Machine-learning estimates, not calculations

| Formula | Theory | Remark | Work of separation [J/m^2] |
|---|---|---|---|
| AlB2-type YSi$_{2}$(10$\bar{1}$0) on RbO(013) | ML-estimated r2SCAN+rVV10 | this method failed a lab check: work of separation | 0.32 |
| UO$_{3}$(110) on cubic GeTe(110) | ML-estimated r2SCAN+rVV10 | - | 0.76 |
| V$_{3}$B$_{2}$(100) on TiS$_{2}$(0001) | ML-estimated r2SCAN+rVV10 | this method failed a lab check: work of separation | 2.67 |
| Pm-3m BaMoO3(111) on P63/mmc Tc(10-11) | ML-estimated r2SCAN+rVV10 | - | 3.85 |
| Al(100) on YbIn(111) | ML-estimated r2SCAN+rVV10 | - | 2.02 |
| LuIr$_{2}$(111) on BeO$_{2}$H$_{2}$(101) | ML-estimated r2SCAN+rVV10 | this method failed a lab check: work of separation | 1.02 |
| Sr$_{3}$V$_{2}$O$_{8}$(0001) on MgO$_{2}$H$_{2}$(0001) | ML-estimated r2SCAN+rVV10 | - | 1.03 |
| P-3m1 CaMg2N2(10-11) on Pnma MgB4(001) | ML-estimated r2SCAN+rVV10 | - | 2.08 |
| TaSb$_{2}$(10$\bar{1}$) on NbIr$_{3}$(111) | ML-estimated r2SCAN+rVV10 | - | 2.46 |
| F-43m ZnSe(110) on R-3m RbLaSe2(10-14) | ML-estimated r2SCAN+rVV10 | - | 0.32 |
| PtSb(10$\bar{1}$1) on Pd(110) | ML-estimated r2SCAN+rVV10 | - | 3.32 |
| TiRe(100) on Ar(110) | ML-estimated r2SCAN+rVV10 | this method failed a lab check: work of separation | 0.23 |